Surrogate-model predictions

| compound | symmetry | system | functional | remark | transition level for -2/-3 relative to the VBM [eV] |
|---|---|---|---|---|---|
| monoclinic HfO2 | P21/c | extra Mn atom between lattice sites directly beside the Sn_Hf substitutional defect | ML-predicted HSE06 | shallow levels aren't counted | 4.92 |